Properties predicted by machine learning for possibly hypothetical materials (not calculations).

ML-r2SCAN run on tetragonal AlHfGe2 (#129), (112) surface finished: DFT-r2SCAN OOH adsorption energy = 2.02 eV
ML-r2SCAN run on Ru3Ni4H (P41212) finished: estimated electronic band gap = 0.00 eV
ML-r²SCAN, quasi-harmonic to first order run on tetragonal InRhAu2 (#123) finished: α_V/3 at 300 K (r2SCAN) = 14.4 ×10⁻⁶ K⁻¹
ML-r²SCAN+rVV10 with HSE06 band edges run on R-3m CuInO2(01-12) on P63/mmc MoTe2(0001) finished: valence band offset of CuInO2 with respect to MoTe2 = -0.21 eV
ML-r2SCAN run on amorphous La47Y44Ge9 oxide (remark: a learned potential made the glass) finished: formation energy = -3.38 eV per atom
ML-r2SCAN run on orthorhombic TaSr2KO5 (#71), (116) surface finished: ionization energy = 4.26 eV
ML-PBEsol run on monoclinic MoTa2Te6 (#12), (001) surface finished: γ_surf = 0.12 J m⁻²
ML-r2SCAN run on monoclinic NbAgBaSe3 (#11) finished: estimated electronic band gap = 0.00 eV
ML-r2SCAN run on Be4InGe2PO12 (Pnma) finished: ε_elec from r2SCAN = 3.16
ML-r2SCAN run on rhombohedral Co27V3TiSr6 (#166) finished: estimated electronic band gap = 0.00 eV
ML-HSE06 run on monoclinic Ga4Cu2Te7 (#5), point defect Ga_i (remark: further charges may be stable) finished: (+1/0) defect level above the top of the valence band = 1.33 eV
ML-r²SCAN+rVV10 with HSE06 band edges run on antifluorite Na2Te(110)/cubic Cs2SnCl6(110) interface, fit 2 finished: valence band offset of Na2Te with respect to Cs2SnCl6 = 3.07 eV
ML-r2SCAN run on amorphous Se78In18Ga4 (remark: a learned potential made the glass) finished: static dielectric constant = 15.0
ML-HSE06 run on monoclinic Ga2Sr3P4 (#15), point defect Ga_i (remark: further charges may be stable) finished: (+1/0) defect level above the top of the valence band = 1.42 eV
an ML model of a dielectric-dependent hybrid with spin–orbit coupling run on Ba0.5Pb0.5ZrO3/K0.5Ag0.5SbO3 on BaSnO3(001) (remark: this method failed a lab check) finished: valence band offset of Ba0.5Pb0.5ZrO3 with respect to K0.5Ag0.5SbO3 = 0.16 eV
ML-r²SCAN with HSE06 band edges run on monoclinic GaAgS2 (#9), point defect Ga_S (remark: further charges may be stable) finished: (0/-1) defect level above the top of the valence band = 1.60 eV